Al0.625Ga0.375N/In0.375Al0.625N heterostructure, pseudomorphic on ZnO(0001) by ML-HSE06 with spin–orbit coupling (remark: this method failed a lab check) -> Ev(Al0.625Ga0.375N) - Ev(In0.375Al0.625N) -0.25 eV
ErBO3 (P-62c), neutral O vacancy, O-rich by ML-r²SCAN -> formation energy E_f 6.52 eV
triclinic ZrTi2SiGe2O12 (P-1, no. 2) by ML-r2SCAN+U -> clamped-ion dielectric permittivity ε(∞) 4.80
tetragonal Ca20Mo2W2N23 (P4/mmm, no. 123) by ML-r²SCAN -> formation energy -1.17 eV atom⁻¹
Si0.88B0.12:H glass (17 at.% H, ρ = 2.154 g/cm³) by ML-r2SCAN+rVV10 (remark: a learned potential made the glass) -> formation energy per atom (E_form) 0.26 eV atom⁻¹
monoclinic Mn2Sn2O5 (P21/c, no. 14) by ML-r2SCAN+U -> electron effective mass 0.60 m0
Sr2PtReS6 (P21/c) by ML-r2SCAN+U -> shear modulus 25.5 GPa
monoclinic Be2Si2As3P (C2, no. 5), Te on the As site, growth conditions giving the lowest defect formation energy by ML-r2SCAN with HSE06 band edges (remark: further charges may be stable) -> formation energy for EF in the middle of the band gap 0.97 eV
monoclinic Mg2PoSnO6 (P21/c, no. 14), O self-interstitial by ML-r2SCAN with HSE06 band edges (remark: further charges may be stable) -> (0/−1) acceptor level above the valence band 1.58 eV
solid solution of tellurium in molybdenum at a temperature of 400 K by ML-r²SCAN -> grain boundary segregation free energy -1.39 eV
tetragonal copper metasilicate (CuSiO3) (P4/mbm, no. 127) by ML-r2SCAN+rVV10 -> electron effective mass 15.1 m0
AlP0.5Sb0.5/CdS0.6875Te0.3125 heterostructure, pseudomorphic on InP(001) by ML-HSE06 with spin–orbit coupling (remark: this method failed a lab check) -> Ec(CdS0.6875Te0.3125) - Ec(AlP0.5Sb0.5) -0.67 eV